Estimated by a model fitted to DFT

With surrogate r2SCAN, we obtain for beryllium migration by the interstitial mechanism in GeO2 (P42/mnm) (rutile, charge +2) a migration barrier of 0.63 eV.